Compound, Symmetry, Functional, Formation energy from the elements [eV/atom]
Ba5Mg5Sn, P-6m2, ML-DFT (r2SCAN), -0.18
Be4Se5Zn, "R3m, no. 160", ML-r²SCAN+rVV10, -0.90
Ga9Pd3Sc10Tl12, "I-4, no. 82", ML-DFT (r2SCAN), -0.40
Na2RbSi17, "Fd-3m, no. 227", ML-DFT (r2SCAN), -0.03
BrINb2Se2, "Imm2, no. 44", ML-r²SCAN+rVV10, -0.98
Ir2NiS4, "Fd-3m, no. 227", ML-DFT (r2SCAN), -0.48
C13H13NOCr, "P21, no. 4", ML-r²SCAN+rVV10, -0.06
CuO6Ta2, "P42/mnm, no. 136", ML-DFT (r2SCAN), -2.56
O4SrTm2, "Cmcm, no. 63", ML-DFT (r2SCAN), -3.68
Pd3Te9Yb2, "C2/c, no. 15", ML-DFT (r2SCAN), -0.66
In2K3Si2Te2, "P-1, no. 2", ML-DFT (r2SCAN), -0.60
PtRhRuW, "Pmmm, no. 47", ML-DFT (r2SCAN), -0.18
AlCoNi2PtZn7, "P4mm, no. 99", ML-DFT (r2SCAN), -0.26
N2SeZr4, "R-3m, no. 166", ML-DFT (r2SCAN), -1.51
O5Sr2Y2, "Pbam, no. 55", ML-DFT (r2SCAN), -3.42
CFe6Pt3, "P63/mcm, no. 193", ML-DFT (r2SCAN), -0.09
P4Sb6YZr11, "Pm-3m, no. 221", ML-DFT (r2SCAN), -1.08
STe2V2, "P21/m, no. 11", ML-r²SCAN+rVV10, -0.76
CuPH10C14SN12, "P21/c, no. 14", ML-r²SCAN+rVV10, 0.14
Au6TiS, Fm-3m, ML-DFT (r2SCAN), -0.14
Y2Ge3N4, Imm2, ML-DFT (r2SCAN), -0.75
AcFSe, "P4/nmm, no. 129", ML-DFT (r2SCAN), -3.42
Y3BiS6, I4/mmm, ML-DFT (r2SCAN), -1.83
AsGe4InN2, "P-6m2, no. 187", ML-DFT (r2SCAN), 0.04